# Estimates from a network trained on simulations for real and hypothetical materials (not first-principles results)

We ran ML-PBE0 on KReO4 (potassium rhenium oxide) (space group Cmc21, #36) and found that its high-frequency relative permittivity is 2.59.
We ran ML-DFT (r2SCAN) on Re solute in Pt at 550 K and found that its free energy change per solute atom on segregation from the bulk to grain boundaries is -0.01 eV.
When Hf6V4Bi3B10Sb2 (space group Cm) is calculated with ML-DFT (r2SCAN), the plasma frequency is 2.73 eV.
When the (100) surface plane of SrPdH3 (strontium palladium hydride) (space group C2/c, #15) is calculated with ML-r²SCAN+rVV10, the IP is 4.04 eV.
We ran ML-hybrid DFT (HSE06) on N on O's site in MgTiO3 (space group R-3) (remark: further charges may be stable) and found that its (0/1-) level relative to the valence band maximum is 2.23 eV.
We ran ML-DFT (r2SCAN) on Ca3TiSO8 (space group Aem2, #39) (at 300 K) and found that its lattice contribution to thermal conductivity in the isotopically pure limit is 1.89 W/m-K.
When Er2Pt/α-Ga2O3 (0001) is calculated with ML-DFT (r2SCAN), the γ_int is -5.44 J/m2.
We ran ML-DFT (r2SCAN) on MgB2 on O-terminated diamond(001) and found that its γ_int is -4.47 J/m2.
When the interface of β-Al0.25In0.5Ga1.25O3 with β-Ga2O3 (substrate: β-Al1.5In0.25Ga0.25O3(−201)) is calculated with an ML model of a dielectric-dependent hybrid + spin-orbit coupling (remark: this method failed a lab check), the valence band offset ΔEv (positive if lower in β-Ga2O3) is 0.42 eV.
We ran ML-r²SCAN+rVV10 on non-crystalline W20Te80 (at.%) (remark: a learned potential made the glass) and found that its modulus of elasticity is 24.1 GPa.
We ran ML-DFT (r2SCAN) on amorphous Co45B37Sr18 (remark: a learned potential made the glass; the modulus is about 15% above a fully relaxed glass's) and found that its modulus of elasticity is 90 GPa.
We ran an ML model of a dielectric-dependent hybrid + spin-orbit coupling on KTa0.75Nb0.25O3/Ca0.5Pb0.5Hf0.5Ge0.5O3 on KTaO3(001) (remark: this method failed a lab check) and found that its valence band offset ΔEv (positive if lower in Ca0.5Pb0.5Hf0.5Ge0.5O3) is -1.05 eV.
We ran ML-r²SCAN+rVV10 with HSE06 band edges on monolayer PtSe2 on HfTe2 (remark: this method failed a lab check) and found that its Schottky barrier height for electrons is 0.80 eV.
When non-crystalline 47.9La2O3·34.7TiO2·17.4Ta2O5 is calculated with ML-r²SCAN+rVV10 (remark: a learned potential made the glass), the density is 6.34 g/cm3.
We ran ML-DFT (r2SCAN) on GdSn2TaV8O28 (space group P3m1, #156) and found that its K0 is 40.5 GPa.
When the (110) surface plane of Cr2MnAuN (chromium manganese gold nitride) (space group Pmm2, #25) is calculated with ML-DFT (r2SCAN), the work function φ is 4.09 eV.
When non-crystalline 42.1Al2O3·33.3In2O3·24.6GeO2 is calculated with ML-r²SCAN+rVV10 (remark: a learned potential made the glass), the formation energy relative to the pure elements is -2.43 eV/atom.
We ran ML-hybrid DFT (HSE06) on melilite-type La2Be2GeO7 and found that its estimated electronic band gap is 6.17 eV.
We ran ML-r²SCAN+rVV10 on non-crystalline Al25Ge15P60 (remark: a learned potential made the glass) and found that its density is 3.46 g/cm3.
When C5H5ClN2 (space group P21/c, #14) is calculated with ML-r²SCAN+rVV10, the electron effective mass m* is 4.6 m_e.
When Al0.125Ga0.875As0.125Sb0.875/In0.625Al0.375As0.8125Sb0.1875 on ZnTe(001) is calculated with ML-HSE06 + spin-orbit coupling (remark: this method failed a lab check), the valence band offset ΔEv (positive if lower in In0.625Al0.375As0.8125Sb0.1875) is 0.49 eV.
We ran ML-DFT (r2SCAN) on Ca2Mg2Zr2Cu3Ge4 (space group P-4m2, #115) and found that its estimated electronic band gap is 0.00 eV.
When CsY9Sb4S3O21 (space group P-1, #2) is calculated with ML-DFT (r2SCAN), the electron effective mass m* is 0.98 m_e.
We ran ML-r²SCAN+rVV10 on Rb2UCu3SbTe2Se4 (space group P-1, #2) and found that its electron effective mass m* is 6.2 m_e.
When non-crystalline (Nb2O5)0.6(Ta2O5)0.4 is calculated with ML-DFT (r2SCAN) (remark: a learned potential made the glass), the total dielectric constant (electronic + ionic) is 22.0.
When the Pb (111)/BiOBr monolayer contact is calculated with ML-r²SCAN+rVV10 with HSE06 band edges (remark: this method failed a lab check), the Schottky barrier height for electrons is -0.43 eV.
We ran ML-DFT (r2SCAN) on Sr2Ni3PtSn4 intermetallic (space group P-4m2, #115) and found that its shear modulus is 29.0 GPa.
When P-31m BaSb2O6(10-12) on R-3m RbLaO2(10-14) is calculated with ML-r²SCAN+rVV10 (remark: this method failed a lab check), the work of separation per unit area is 1.12 J/m2.
We ran ML-DFT (r2SCAN) on RbNa2Cd2H7 (rubidium sodium cadmium hydride) (space group I4/mmm, #139) and found that its E_form is -0.11 eV/atom.
We ran ML-r²SCAN+rVV10 with HSE06 band edges on orthorhombic Ca3AsN (001) on cubic ZnSe (110) and found that its valence band offset ΔEv (positive if lower in ZnSe) is 1.48 eV.
We ran ML-r²SCAN with HSE06 band edges on Ni5Ga3 on AlN(0001) (remark: this method failed a lab check) and found that its Schottky barrier height for electrons is 2.60 eV.
When In0.1875Ga0.8125As0.75Sb0.25/Cd0.25Zn0.75S0.0625Se0.9375 on InP(001) is calculated with ML-HSE06 + spin-orbit coupling (remark: this method failed a lab check), the conduction band offset ΔEc (positive if lower in In0.1875Ga0.8125As0.75Sb0.25) is 0.21 eV.